Predictions of a model fitted to DFT (not first-principles results).

We ran ML-r2SCAN meta-GGA on hexagonal Pt6Pd2Ga3Mg3 [P63/mmc] and found that its energy of formation is -0.73 eV/atom. We ran ML-r2SCAN meta-GGA on orthorhombic ordered Hf0.75Ti0.25C [Cmmm] and found that its energy of formation is -1.02 eV/atom. We ran ML-r2SCAN meta-GGA on orthorhombic Ir5Hf2B4 [Fmmm] and found that its energy of formation is -0.66 eV/atom. When hexagonal InRhSm [P-62m] is calculated with ML-r2SCAN meta-GGA, the energy of formation is -0.83 eV/atom.